Estimates, from a fitted model

compound | ML-estimated Hill shear modulus [GPa]
NbCu₂, 74
Ni₂CO₄, 69
PrSn₂, 31.4
SmSb₂BrO₄, 36.1
Mn0.98Mg0.006Ni0.004Ca0.01CO3, 48.0
Be2GeS4, 38.1
MnIn₂PbO₆, 63
Ca₀.₉Ba₀.₁O, 70
DyV₆Si₆, 117
PbPdF₆, 17.3
Ti0.05Nb0.95C, 203
BaGd₂Al₂O₇, 94
VFeNb, 79
Sr₂DyTeO₆, 70
Fe₀.₇₇Ni₀.₂₃, 60
Al₂SrHo₂O₇, 111
Fe2Ge2Sr (I4/mmm), 43.1
RbBaF₃, 17.4
YGdNi₇, 58
Cs₁.₈Rb₀.₂LiAsO₄ (Cmc2₁, No. 36), 14.8
Mg₃AlPd₂, 41.5
SrNd₂Ga₂O₇, 82
CCa₀.₉₈O₃Sr₀.₀₂, 34.0
Zn₂Si, 51